- Cs4BrCl7F4 [Cmc21, #36], interstitial F diffusion, ion charge: -1, path: the easiest: ML-HSE06 on a learned potential's paths E_m 0.47 eV